Surrogate-model predictions

Task: estimate the ML-predicted r2SCAN+rVV10 result for an Al(100)/RuGa2(001) junction (remark: this method failed a lab check: work of separation).
Answer: interfacial work of separation 2.83 J/m^2

Q: What does ML-predicted r2SCAN+rVV10 give for a Hf(0001)/Tb(0001) junction?
A: The interfacial work of separation is 2.85 J/m^2.

Task: estimate the ML-predicted r2SCAN+rVV10 result for Pm-3m Pd3Sn(110) on Pm-3m BaSnO3(110) (remark: this method failed a lab check: work of separation).
Answer: interfacial work of separation 1.55 J/m^2

Task: estimate the ML-predicted r2SCAN+rVV10 result for a Hf2Te(001)/YCu5(10-10) junction.
Answer: interfacial work of separation 1.61 J/m^2

Task: estimate the ML-predicted r2SCAN+rVV10 result for Pm-3n V3Sn(100) on Fm-3m Ag(111).
Answer: interfacial work of separation 2.21 J/m^2

Q: What does ML-predicted r2SCAN+rVV10 give for a Zr(0001)/Cu2ZnSiS4(010) junction (remark: this method failed a lab check: work of separation)?
A: The interfacial work of separation is 1.81 J/m^2.

Q: What does ML-predicted r2SCAN+rVV10 give for a SrN6(011)/LiZnN(110) junction?
A: The interfacial work of separation is 0.6 J/m^2.

Task: estimate the ML-predicted r2SCAN+rVV10 result for a Pt2Ge(10-11)/Nb3S4(10-10) junction.
Answer: interfacial work of separation 1.96 J/m^2